Please note that all values here are machine-learned estimates of the indicated method's results, not actual calculations or measurements. Some random noise has been added.

The ML-HSE06 data give the neutral binding energy (referenced to the two isolated neutral defects, positive if pairing is favoured) for the 1NN complex of B on a host lattice site with interstitial Co in germanium as about 0.94 eV.
The table lists the ML-HSE06 binding energy of the added interstitial for the W interstitial trapped by a cluster of one Al substituted next to a vacancy in germanium (remark: all defects neutral) as 2.23 eV.
ML-HSE06 cluster binding energy (isolated neutral vacancy and dopants minus the neutral cluster) for a vacant site bordered by two Sn in substitutional positions in germanium: 1.52 eV.
Within the ML-HSE06 approximation, the defect-pair binding energy for a defect pair in SiGe, ordered as zinc blende (the real alloy is random) with the C interstitial next to the Ga_Ge substitutional defect (remark: all defects neutral) takes the value about 1.45 eV.
The ML-HSE06 number for the neutral binding energy (referenced to the two isolated neutral defects, positive if pairing is favoured) of an interstitial Sc atom as a nearest neighbour of a single As atom replacing Ge in SiGe, ordered as zinc blende (the real alloy is random) is 0.42 eV.
In the case of a cluster of one Te and one Mg substituted next to a vacancy in germanium, the total binding energy (neutral cluster relative to all its separate neutral parts, positive if bound) from ML-HSE06 is about 4.45 eV.
The interstitial binding energy (relative to the existing neutral cluster and a distant neutral interstitial, positive if bound) for a single Au interstitial held at a vacancy with four Al on neighbouring lattice sites in Ge (Fd-3m), according to ML-HSE06, is 4.4 eV.
Our ML-HSE06 estimate of the binding energy (drop in energy from two distant neutral defects to one neutral pair) for Sc substituting for Si and F occupying one Ge site side by side in SiGe, ordered as zinc blende (the real alloy is random) is 3.5 eV.
Method: ML-HSE06; property: capture energy (drop in energy on adding one neutral interstitial to the neutral cluster); structure: an extra Ni atom between lattice sites attached to a vacancy whose nearest neighbours include two Ga in Si; value: 2.4 eV.
Q: What is the ML-HSE06 trapping energy (energy released when the neutral cluster binds one more neutral interstitial) for the defect in silicon made by adding an extra Fe atom between lattice sites to a vacancy with one Ge on neighbouring lattice sites? A: about 4.34 eV.
In the case of the vacancy-dopant cluster SV in silicon with interstitial Nb attached, the trap binding energy (last interstitial only, all species neutral, positive if trapped) from ML-HSE06 is about 2.80 eV.
Here the binding energy of the added interstitial for a single Pt interstitial held at a vacancy whose nearest neighbours include one Ga in silicon (remark: all defects neutral) is given by ML-HSE06 as 4.5 eV.
